Surrogate-model predictions

{"formula": "monoclinic hafnium dioxide", "case": "nearest-neighbor Li(i)–Cr(i) pair", "xc": "estimated HSE06", "Eb (Cr(i)^{+2} + Li(i)^{+1} -> (Cr(i)-Li(i))^{+3}, positive means attraction) [eV]": -0.22}
{"formula": "quartz (silicon(IV) oxide)", "sg": "P3221", "case": "nearest-neighbor S(O)–Nb(Si) pair", "xc": "ML-HSE06", "Eb (Nb(Si)^{0} + S(O)^{0} -> (Nb(Si)-S(O))^{0}, positive means attraction) [eV]": 0.65}
{"formula": "4H-carborundum", "case": "nearest-neighbor Co(i)–Sb(C) pair", "xc": "ML-estimated HSE06", "Eb (EF at the CBM, positive means attraction) [eV]": 0.79}
{"formula": "sapphire (aluminium oxide)", "case": "nearest-neighbor K(i)–Zr(Al) pair", "xc": "surrogate HSE06", "Eb (neutral pair from neutral constituents, positive means attraction) [eV]": 1.88}
{"formula": "baddeleyite (zirconium oxide)", "case": "nearest-neighbor Na(i)–Cl(O) pair", "xc": "ML-HSE06", "Eb (Cl(O)^{-1} + Na(i)^{+1} -> (Cl(O)-Na(i))^{0}, positive means attraction) [eV]": 0.54}
{"formula": "tetragonal strontium titanium oxide", "case": "nearest-neighbor V(O)–Y(Sr) pair", "xc": "estimated HSE06", "Eb (neutral pair from neutral constituents, positive means attraction) [eV]": -0.17}
{"formula": "c-indium sesquioxide", "case": "nearest-neighbor V(O)–S(O) pair", "xc": "ML-estimated HSE06", "Eb (EF at the CBM, positive means attraction) [eV]": 0.46}
{"formula": "sinoite (disilicon dinitride oxide)", "case": "nearest-neighbor N(O)–Mg(Si) pair", "xc": "ML-HSE06", "Eb (neutral pair from neutral constituents, positive means attraction) [eV]": 1.58}